Estimates, from a fitted model

For each compound: ML-estimated highest optical phonon frequency [THz]; ML-estimated thermal conductivity [W/(cm K)]; ML-estimated volume per atom [Å³]; ML-estimated heat of formation [eV/atom]; ML-estimated linear thermal expansion coefficient [ppm/K]
Fm-3m Cs2YAgF6: 14 0.0074 19.34 -3.2 20.7
Co2PBrO4: 32 0.029 13.96 -1.8 11.8
KHf5Zr6HC11: 24 0.23 13.24 -1.0 7.2
Al2BAs3: 18 0.28 19.50 -0.33 4.8
W3Sn4Ti2Y2O20: 27 0.016 13.36 -2.5 8.7
calcium iridium rhodium oxide CaIr0.2Rh0.8O3: 20 0.031 11.29 -1.9 10.0
cesium rubidium gallium hydride Cs3Rb2GaH8: 41 0.010 23.3 -0.33 31.5
praseodymium titanium cerium oxide Pr2Ti1.17Ce0.83O7: 22 0.021 13.71 -3.7 8.3
Rb2PbBr6: 5.7 0.0045 34.8 -1.3 38.4
calcium tantalum oxide CaTa4O10: 26 0.034 12.72 -3.2 5.4
TiKNO: 27 0.050 15.27 -2.0 13.6
holmium thulium tantalum oxide Ho2Tm2Ta2O11: 25 0.018 12.61 -3.7 8.5
Ni2LuO6Sb: 22 0.054 11.19 -2.1 9.1